ML estimates for known or invented materials.

Crystal & Symmetry & Functional & Shear modulus [GPa] \\
\hline
SrZr$_{5}$AlSiNi$_{4}$ & P2$_{1}$ & ML-r²SCAN & 47 \\
FeGa$_{2}$Ge & P4$_{2}$/mnm & ML-r²SCAN & 57 \\